A fitted model's guesses for possibly hypothetical materials (not first-principles results).

Formula & Theory & Remark & Result \\
\hline
In0.4375Ga0.5625P0.875Sb0.125–Al0.375Ga0.625Sb heterointerface, coherently strained to (001)-oriented InP & ML-HSE06+SOC & this method failed a lab check & valence band offset (In0.4375Ga0.5625P0.875Sb0.125 relative to Al0.375Ga0.625Sb) -0.70 eV \\
AlAs0.5625P0.4375/ZnS0.25Se0.75 on GaAs(110) & ML-HSE06+SOC & this method failed a lab check & valence band offset (AlAs0.5625P0.4375 relative to ZnS0.25Se0.75) 0.48 eV \\
MgSe0.5Te0.5–GaAs0.3125Sb0.6875 heterointerface, coherently strained to (001)-oriented AlSb & ML-HSE06+SOC & this method failed a lab check & valence band offset (MgSe0.5Te0.5 relative to GaAs0.3125Sb0.6875) -1.68 eV \\
In0.1875Ga0.8125Sb–In0.4375Ga0.5625As0.4375Sb0.5625 heterointerface, coherently strained to (110)-oriented InAs & ML-HSE06+SOC & this method failed a lab check & valence band offset (In0.1875Ga0.8125Sb relative to In0.4375Ga0.5625As0.4375Sb0.5625) 0.30 eV \\
GaP0.375Sb0.625–GaP heterointerface, coherently strained to (110)-oriented Al0.125Ga0.875P & ML-HSE06+SOC & this method failed a lab check & valence band offset (GaP0.375Sb0.625 relative to GaP) 1.41 eV \\
GaSb–In0.375Al0.625Sb heterointerface, coherently strained to (001)-oriented In0.8125Al0.1875As & ML-HSE06+SOC & this method failed a lab check & valence band offset (GaSb relative to In0.375Al0.625Sb) 0.15 eV \\
Zn0.4375Mg0.5625Se/In0.8125Ga0.1875P on InAs(001) & ML-HSE06+SOC & this method failed a lab check & valence band offset (Zn0.4375Mg0.5625Se relative to In0.8125Ga0.1875P) -0.90 eV \\
In0.0625Al0.6875Ga0.25N–Al0.25Ga0.75N heterointerface, coherently strained to (0001)-oriented GaN & ML-HSE06+SOC & this method failed a lab check & valence band offset (In0.0625Al0.6875Ga0.25N relative to Al0.25Ga0.75N) -0.21 eV \\
GaAs0.1875Sb0.8125–GaAs0.5625Sb0.4375 heterointerface, coherently strained to (110)-oriented In0.3625Ga0.6375As & ML-HSE06+SOC & this method failed a lab check & valence band offset (GaAs0.1875Sb0.8125 relative to GaAs0.5625Sb0.4375) 0.41 eV \\
In0.5625Ga0.4375As0.5625P0.4375–Cd0.5625Mg0.4375S0.6875Te0.3125 heterointerface, coherently strained to (001)-oriented GaAs & ML-HSE06+SOC & this method failed a lab check & valence band offset (In0.5625Ga0.4375As0.5625P0.4375 relative to Cd0.5625Mg0.4375S0.6875Te0.3125) 0.47 eV \\
GaAs0.375Sb0.625/In0.5625Ga0.4375As0.875Sb0.125 on AlP0.75Sb0.25(001) & ML-HSE06+SOC & this method failed a lab check & valence band offset (GaAs0.375Sb0.625 relative to In0.5625Ga0.4375As0.875Sb0.125) 0.37 eV \\
Hg0.125Zn0.4375Cd0.4375S0.4375Te0.5625–AlAs0.25Sb0.75 heterointerface, coherently strained to (001)-oriented InAs & ML-HSE06+SOC & this method failed a lab check & valence band offset (Hg0.125Zn0.4375Cd0.4375S0.4375Te0.5625 relative to AlAs0.25Sb0.75) -0.52 eV \\